Machine-learning estimates, not calculations

monoclinic BaBiO3(111) with a cubic SrCl2(110) overlayer / estimated r2SCAN+rVV10 / ideal work of separation: 0.79 J/m²
monoclinic Ta2Se3(10-1) with a hexagonal Zr(10-10) overlayer / estimated r2SCAN+rVV10 / ideal work of separation: 2.1 J/m²